These calculated values have been blurred a little, so none is exact

According to approximate r2SCAN, the interstitial Ag atom in charge state 0 in HfO2 (polar orthorhombic, unpaired electrons: 1) has a hopping barrier for long-range diffusion (along [0 0 1]) of 1.62 eV.

According to approximate DFT-HSE06, Be on Si's site next to vanadium (V, which isn't a vacancy) on Si's site in 4H-SiC (P63mc) (remark: at or just beyond a band edge in HSE06) has a (2-/3-) thermodynamic transition level above the valence band edge of 2.89 eV.